ML-r2SCAN gives Fe in the Ti matrix (T = 550 K) a free energy of solute segregation to grain boundaries of -0.4 eV.

ML-r2SCAN predicts that N in the Co matrix (T = 500 K) has a free energy of solute segregation to grain boundaries of -0.7 eV.

ML-r2SCAN predicts that the Nb impurity in HCP Co at T = 550 K has a free energy of solute segregation to grain boundaries of -0.5 eV.

ML-r2SCAN gives As in the Mo matrix (T = 450 K) a free energy of solute segregation to grain boundaries of -1.3 eV.

ML-r2SCAN gives the Te impurity in HCP Co at T = 600 K a free energy of solute segregation to grain boundaries of -0.8 eV.

ML-r2SCAN gives Nb in the W matrix (T = 750 K) a free energy of solute segregation to grain boundaries of -0.3 eV.

ML-r2SCAN predicts that Sr in the Ni matrix (T = 550 K) has a free energy of solute segregation to grain boundaries of -2.2 eV.

ML-r2SCAN predicts that Au in the Al matrix (T = 650 K) has a free energy of solute segregation to grain boundaries of -0.4 eV.